Estimates for ideal, clean interfaces

{"formula": "I41md TaAs(103) on P4/mbm YB4(100)", "xc": "ML-estimated r²SCAN+rVV10", "work of separation [J/m²]": 1.97}
{"formula": "cubic HfRu(111) on top of hexagonal CdSe(0001)A", "xc": "ML-estimated r²SCAN+rVV10", "remark": "this method failed a lab check: work of separation", "work of separation [J/m²]": 2.19}
{"formula": "Pm-3m TbHg(110) on Pm-3m NdCd(110)", "xc": "ML-estimated r²SCAN+rVV10", "work of separation [J/m²]": 2.3}
{"formula": "rhombohedral PtCoO2(0001) on top of orthorhombic HfGe2(021)", "xc": "ML-estimated r²SCAN+rVV10", "work of separation [J/m²]": 4.83}
{"formula": "cubic HoHg(110) on top of tetragonal La2O2Te(103)", "xc": "ML-estimated r²SCAN+rVV10", "remark": "this method failed a lab check: work of separation", "work of separation [J/m²]": 1.3}
{"formula": "cubic Na3OCl(110) on top of cubic InAs(110)", "xc": "ML-estimated r²SCAN+rVV10", "work of separation [J/m²]": 1.08}
{"formula": "cubic IrAs3(100) on top of tetragonal InGaAs2(001) [zincblende (100)]", "xc": "ML-estimated r²SCAN+rVV10", "work of separation [J/m²]": 1.18}
{"formula": "cubic ThNiSn(110) on top of tetragonal AgInTe2(110)", "xc": "ML-estimated r²SCAN+rVV10", "work of separation [J/m²]": 1.7}